Surrogate-model predictions

compound  space group  case  method  result
SiC  F-43m  -2 state of Ta_Si with a neighbouring V_Si, 3C  ML-r2SCAN  migration barrier 3.66 eV
α-Al2O3  -  W atom at an interstitial site [+6]  ML-r2SCAN  energy barrier for diffusion (excluding formation) 4.93 eV